Estimated by a model fitted to DFT

{"compound": "tetragonal SrNb₄O₆(001) with a cubic ScPt₃(100) overlayer", "method": "surrogate r²SCAN+rVV10", "work of separation [J/m²]": 2.4}
{"compound": "fcc Pt(110) with a β′-TaRu(111) overlayer", "method": "surrogate r²SCAN+rVV10", "work of separation [J/m²]": 6.7}
{"compound": "hexagonal SrAs(101̄0) with a hexagonal Ti₂GaC(0001) overlayer", "method": "surrogate r²SCAN+rVV10", "remark": "this method failed a lab check: work of separation", "work of separation [J/m²]": 2.5}
{"compound": "cubic ScSe(100) with a cubic Cu₃Au(100) overlayer", "method": "surrogate r²SCAN+rVV10", "work of separation [J/m²]": 1.6}
{"compound": "Co(0001) deposited on Mo-ended cubic perovskite-structured SrMoO₃(001)", "method": "surrogate r²SCAN+rVV10", "remark": "this method has passed no lab check, and failed one on pairs that react", "work of separation [J/m²]": 2.5}
{"compound": "cubic KMgF₃(100) with a cubic MgAl₂O₄(100) overlayer", "method": "surrogate r²SCAN+rVV10", "work of separation [J/m²]": 1.3}
{"compound": "Cmcm V2B3(010) on P-3m1 Ta2C(0001)", "method": "surrogate r²SCAN+rVV10", "work of separation [J/m²]": 5.1}
{"compound": "cubic Pd₃Sn(100) with a tetragonal W₂B(211) overlayer", "method": "surrogate r²SCAN+rVV10", "work of separation [J/m²]": 4.3}
{"compound": "monoclinic In₂Ge₂O₇(010) with a monoclinic MgV₂O₆(101̄) overlayer", "method": "surrogate r²SCAN+rVV10", "work of separation [J/m²]": 0.8}
{"compound": "tetragonal RbAlF₄(111) with a L10 NbIr(101) overlayer", "method": "surrogate r²SCAN+rVV10", "remark": "this method failed a lab check: work of separation", "work of separation [J/m²]": 0.7}
{"compound": "Fm-3m YB12(110) on Fm-3m YH2(110)", "method": "surrogate r²SCAN+rVV10", "work of separation [J/m²]": 3.1}
{"compound": "cubic Nb₃Pt(110) with a cubic YbHg(110) overlayer", "method": "surrogate r²SCAN+rVV10", "work of separation [J/m²]": 3}
{"compound": "orthorhombic GeS(100) with a B2 TbMg(111) overlayer", "method": "surrogate r²SCAN+rVV10", "remark": "this method failed a lab check: work of separation", "work of separation [J/m²]": 2.5}
{"compound": "hexagonal Re(0001) with a hexagonal Ta₄AlC₃(0001) overlayer", "method": "surrogate r²SCAN+rVV10", "work of separation [J/m²]": 5.5}
{"compound": "tetragonal TiH₂(101) with a rock-salt HoS(100) overlayer", "method": "surrogate r²SCAN+rVV10", "work of separation [J/m²]": 1.2}
{"compound": "hexagonal Mg(0001) with a cubic CoSi(110) overlayer", "method": "surrogate r²SCAN+rVV10", "work of separation [J/m²]": 1.9}
{"compound": "hexagonal Pt₂Ge(112̄1) with a cubic LaMg(111) overlayer", "method": "surrogate r²SCAN+rVV10", "work of separation [J/m²]": 3.5}
{"compound": "Rh(001) deposited on zabuyelite-structured Li₂CO₃(001)", "method": "surrogate r²SCAN+rVV10", "remark": "this method failed a lab check: a work of adhesion's change between two substrates", "work of separation [J/m²]": 0.7}
{"compound": "rock-salt NdN(100) with a tetragonal CaO₂(001) overlayer", "method": "surrogate r²SCAN+rVV10", "work of separation [J/m²]": 2.3}
{"compound": "rhombohedral CrGeTe₃(0001) with a rhombohedral NaYS₂(0001) overlayer", "method": "surrogate r²SCAN+rVV10", "work of separation [J/m²]": 0.3}
{"compound": "cubic In₂O₃(100) with a tetragonal NbP(001) overlayer", "method": "surrogate r²SCAN+rVV10", "remark": "this method failed a lab check: work of separation", "work of separation [J/m²]": 3.1}
{"compound": "rhombohedral KBrO₃(112̄0) with a cubic TaN(100) overlayer", "method": "surrogate r²SCAN+rVV10", "remark": "this method failed a lab check: work of separation", "work of separation [J/m²]": 3.9}
{"compound": "Pbcn FeAl3Si2(001) on I41/amd YSi2(001)", "method": "surrogate r²SCAN+rVV10", "work of separation [J/m²]": 2.4}
{"compound": "δ-Ni₂Si(100) with an orthorhombic PtGe(001) overlayer", "method": "surrogate r²SCAN+rVV10", "work of separation [J/m²]": 2.8}
{"compound": "zinc-blende AlSb(110) with a rutile IrO₂(110) overlayer", "method": "surrogate r²SCAN+rVV10", "remark": "this method failed a lab check: work of separation", "work of separation [J/m²]": 2.2}
{"compound": "Pnma Ni2Ge(100) on P6/mmm Li3N(10-10)", "method": "surrogate r²SCAN+rVV10", "remark": "this method failed a lab check: work of separation", "work of separation [J/m²]": 1.7}
{"compound": "Ca(001) deposited on GeO₂(100) (rutile type)", "method": "surrogate r²SCAN+rVV10", "remark": "this method failed a lab check: a work of adhesion's change between two substrates", "work of separation [J/m²]": 2.4}
{"compound": "Fm-3m ThP(100) on Fm-3m Ag(111)", "method": "surrogate r²SCAN+rVV10", "work of separation [J/m²]": 1.6}
{"compound": "Pm-3m ZrRh3(111) on C2/m Sr2Ru3O10(100)", "method": "surrogate r²SCAN+rVV10", "work of separation [J/m²]": 2.6}
{"compound": "cubic PbSe(100) with a cubic Fe₃O₄(100) overlayer", "method": "surrogate r²SCAN+rVV10", "remark": "this method failed a lab check: work of separation", "work of separation [J/m²]": 1.1}
{"compound": "cubic CoAl(110) with a fcc Al(111) overlayer", "method": "surrogate r²SCAN+rVV10", "work of separation [J/m²]": 3.1}
{"compound": "I4/mmm WSi2(001) on Fm-3m Ir(110)", "method": "surrogate r²SCAN+rVV10", "work of separation [J/m²]": 5.2}